ML-r2SCAN+D3 gives non-crystalline GeTeSe (atomic ratio Ge:Te:Se = 10:81:9) (remark: a learned potential made the glass) a formation energy of 0.08 eV/atom.

ML-DFT (r2SCAN) predicts that non-crystalline Si–Sc–O–N (34.4 at.% Si, 3.4 at.% Sc, 38.5 at.% O and 23.6 at.% N) (remark: a learned potential made the glass) has a formation energy of -2.17 eV/atom.

ML-DFT (r2SCAN) gives amorphous Al39Sb33Sc17Ti11 oxide (remark: a learned potential made the glass) a formation energy of -2.73 eV/atom.

ML-DFT (r2SCAN) gives non-crystalline Si–Ta–Sc–O (20.8 at.% Si, 8.1 at.% Ta, 3.6 at.% Sc and 67.4 at.% O) (remark: a learned potential made the glass) a formation energy of -2.99 eV/atom.

ML-DFT (r2SCAN) gives non-crystalline Y–Mg–Sr–Si–O (12.4 at.% Y, 11.6 at.% Mg, 10.7 at.% Sr, 8.1 at.% Si and 57.2 at.% O) (remark: a learned potential made the glass) a formation energy of -3.26 eV/atom.

ML-r2SCAN+D3 gives amorphous Sc18Te82 (remark: a learned potential made the glass) a formation energy of -0.22 eV/atom.

ML-DFT (r2SCAN) predicts that non-crystalline Si–Sr–Al–O–N (19.5 at.% Si, 10.2 at.% Sr, 9.4 at.% Al, 56 at.% O and 4.9 at.% N) (remark: a learned potential made the glass) has a formation energy of -2.94 eV/atom.

ML-DFT (r2SCAN) gives non-crystalline Ge–Sr–Al–O–N (28.6 at.% Ge, 8.7 at.% Sr, 2.4 at.% Al, 41.6 at.% O and 18.7 at.% N) (remark: a learned potential made the glass) a formation energy of -1.86 eV/atom.

ML-DFT (r2SCAN) gives non-crystalline Si–La–O (25.2 at.% Si, 9.8 at.% La and 65 at.% O) (remark: a learned potential made the glass) a formation energy of -3.14 eV/atom.

ML-DFT (r2SCAN) predicts that amorphous Si79Y14Sr7 oxynitride with 29% N (remark: a learned potential made the glass) has a formation energy of -2.46 eV/atom.

ML-DFT (r2SCAN) predicts that amorphous Si69Al27Y4 oxide (remark: a learned potential made the glass) has a formation energy of -2.99 eV/atom.

ML-r2SCAN+D3 gives non-crystalline SiTeSe (atomic ratio Si:Te:Se = 13:75:12) (remark: a learned potential made the glass) a formation energy of 0.02 eV/atom.